## CsRbGe2Bi2O8 (P-1, triclinic)
ML-r2SCAN shifted to the HSE06 gap results
direct-transition absorption coefficient α(589 nm): 0.0 per μm

## BaAsSe2 (C2)
ML-r2SCAN+rVV10 and r2SCAN results
hole polaron binding energy: 34 meV